# Properties predicted by machine learning for possibly hypothetical materials (not simulated directly)

Fe2AuZn9 [P4/mmm, tetragonal] by ML-r²SCAN → plasma frequency 4.06 eV
Pt2Cu5 [C2/m, monoclinic], pair of Cu_Pt and Pt_Cu antisite defects, charge: 0 by ML-r²SCAN → energy required to interchange two atoms on nearby lattice sites -0.02 eV
Re(0001) on ZrSiO4(100) (zircon structure) by ML-r²SCAN+rVV10 with HSE06 band edges → Schottky barrier Φn 2.12 eV
CuGa2RhS5 [Cm, monoclinic] by ML-HSE06 → predicted Eg 1.53 eV